Estimates, from a fitted model

Each compound, then its ML-estimated formation enthalpy [eV/atom]
Be3Tl2: 0.24
Cs₇AsSe₆: -1.20
InSCl: -1.04
RbIn₄: -0.21
HoEr₂N₃: -1.98
Sc4SnO8: -3.47
Ge₄N₁₇: 0.47
B₄IrSc: -0.70
BaP₂S₅: -1.02
Sr₃N₂: -0.70
Na2.3Li0.7HTe: -0.79
CrNiOsO₆: -1.48
Mg₂TiFe₂: -0.09
CaMnTe₃: -0.91
Na₆MgO₄: -1.78
Cs2I3Cl5: -1.13
AlFeNi₂: -0.34
YMnGa₂: -0.53
Al₁₃Dy: -0.16
Na₅LaBe₂F₁₂: -3.47
Cs₂NaTbI₆: -1.71
Rh₀.₉₇₆Bi₀.₀₂₄: 0.02
Cs₂CoF₄: -2.72
LiS: -1.14